Surrogate-model predictions

{"compound": "hexagonal AuSn(0001)/cubic YMg(100) stack", "method": "ML-predicted r2SCAN+rVV10", "interface separation energy [J/m²]": 3.5}
{"compound": "Li(110)/SiO2(100) (rutile structure) stack", "method": "ML-predicted r2SCAN+rVV10", "remark": "this method failed a lab check: a work of adhesion's change between two substrates", "work of interfacial separation per unit area [J/m²]": 1.1}